amorphous Al0.56Si0.44O0.88N0.56; an ML model of a learned potential; density (d) 2.9 g/cm^3
amorphous Se69Si17Sb14; an ML model of a learned potential; density (d) 4.0 g/cm^3
amorphous Y2O3-doped SiO2 (11.7 mol% Y2O3); an ML model of a learned potential; density (d) 2.8 g/cm^3
amorphous Te46Si35S10Se5Ge4; an ML model of a learned potential; density (d) 3.8 g/cm^3
amorphous Sb14As4Se53S29; an ML model of a learned potential; density (d) 4.0 g/cm^3
amorphous Sc2O3-doped SiO2 (6.4 mol% Sc2O3); an ML model of a learned potential; density (d) 2.3 g/cm^3
amorphous Sb41Se38Si13As8; an ML model of a learned potential; density (d) 4.8 g/cm^3
amorphous Si0.89Ti0.08Ta0.03O1.52N0.33; an ML model of a learned potential; density (d) 2.6 g/cm^3
amorphous Si46Y35Sr19 oxynitride with 14% N; an ML model of a learned potential; density (d) 4.0 g/cm^3
amorphous Sb57Al43 oxynitride with 32% N; an ML model of a learned potential; density (d) 4.6 g/cm^3
amorphous Si0.97Sc0.03O1.65N0.22; an ML model of a learned potential; density (d) 2.4 g/cm^3
amorphous Mg0.57Si0.36Ti0.07O1.02N0.27; an ML model of a learned potential; density (d) 2.9 g/cm^3